Values estimated by a neural network.

Sr4Bi2N (P6/mmm, No. 191), N(i) migration, path: the easiest by ML-r2SCAN on a learned potential's paths -> migration energy barrier 0.86 eV
CuRuO4 (Pm-3m, No. 221), Cu(i) migration, ion charge: 2, path: the easiest by ML-HSE06 on a learned potential's paths -> migration energy barrier 0.48 eV
FeTaO4 (iron orthotantalate) (Pbcn, No. 60), O vacancy migration, ion charge: -2, path: the easiest by ML-HSE06 on a learned potential's paths -> migration energy barrier 1.19 eV
VNiP (Pnma), Ni migration by the interstitial mechanism, path: the easiest by ML-r2SCAN on a learned potential's paths -> migration energy barrier 0.76 eV
CuRhTe4 (P2/m, No. 10), Rh(i) migration, path: the easiest by ML-r2SCAN on a learned potential's paths -> migration energy barrier 0.89 eV
K5Rb5In2Ag2As6 (P4), Ag migration by the vacancy mechanism, charge: 3, path: the easiest by ML-r2SCAN+rVV10 on a learned potential's paths -> migration energy barrier 1.03 eV
InAl3O6 (Pbcn, No. 60), O vacancy migration, ion charge: -2, path: the easiest by ML-HSE06 on a learned potential's paths -> migration energy barrier 1.10 eV
ScPuO4 (R-3m, No. 166), Pu vacancy migration, ion charge: 2, path: the easiest by ML-r2SCAN+U on a learned potential's paths -> migration energy barrier 3.21 eV
RbLa(NH2)4 (C2/c), Rb migration by the vacancy mechanism, charge: 3, path: the easiest by ML-HSE06 on a learned potential's paths -> migration energy barrier 0.53 eV
Sn3Bi2As6 (R-3m), As migration by the vacancy mechanism, path: the easiest by ML-r2SCAN+rVV10 on a learned potential's paths -> migration energy barrier 0.83 eV
Bi2ZnS4 (P4/ncc), Zn migration by the vacancy mechanism, charge: 2, path: the easiest by ML-HSE06 on a learned potential's paths -> migration energy barrier 1.21 eV
Au2CuZn3 (Pmm2, No. 25), Zn vacancy migration, path: the easiest by ML-r2SCAN on a learned potential's paths -> migration energy barrier 0.45 eV